Machine-learning estimates for materials that may not exist.

formula  space group  theory  static dielectric constant
Sr2Gd2VSiO9  P21/c  ML-r2SCAN and HSE06  19.3
Be4ZnCd3S8  I-42d  ML-HSE06+D3  8.3
MnNaO(BO3)  Pnma  ML-r2SCAN+U and HSE06  10.2
Ni2PtTiO6  R3  ML-r2SCAN+U and HSE06  16.1
AgDySe2  Cm  ML-r2SCANh  15.8
Ag2CuZnF6  P21/c  ML-r2SCAN and HSE06  9.1
PrAgO2  R-3m  ML-r²SCAN  11.0
La2FeSbO7  Imma  ML-r²SCAN  24.0
Mg4As2O9  P-3c1  ML-r²SCAN  9.6
BeTaSbO6  P-31c  ML-r²SCAN  22.6
KCd2IO6  R3  ML-PBEsol+U  10.7
RaCa4Te5  C2/m  ML-r²SCAN  12.3
CrMoO6  P-1  ML-r2SCAN+U  20.1
AgPb4O4Cl  P4/n  ML-r2SCAN and r2SCAN+rVV10  12.5
Sr2ZnP2  I4/mmm  ML-r²SCAN  16.3
UAg5Te2PO14  C2  ML-r²SCAN  15.2